crystal; symmetry; system; functional; remark; result
amorphous In86Lu14 oxide; -; -; ML-r2SCAN+rVV10; a learned potential made the glass; density 7.26 g/cm³
Ti6IrPt; Pm-3; (211) face; ML-r2SCAN; -; work function Φ 3.75 eV
C24H32N6O2S4; P-1; neutral vacancy on the oxygen sublattice (VO), in the oxygen-rich limit; ML-r2SCAN; -; formation energy 2.70 eV
Np9Ag6Sn2Os3; P-4m2; -; ML-r2SCAN; -; plasma energy ħω_p 1.69 eV
MgPd2Au; I4/mmm; (103) face; an ML model of the study of adsorption in HSE06 (starting from r2SCAN+rVV10's structures); -; HSE06-calculated hydrogen adsorption energy ΔE_H -0.51 eV
face-centered cubic Rh; -; dilute Nb impurity; ML-r2SCAN; -; solution energy relative to the elemental solute -2.01 eV
TiVGa4O10; P21/c; -; ML-r2SCAN; -; mh 14.5 mₑ
ZnAl2Te4; I-4; silicon on the zinc site (SiZn); ML-HSE06; further charges may be stable; (0/-1) defect level above the top of the valence band 2.05 eV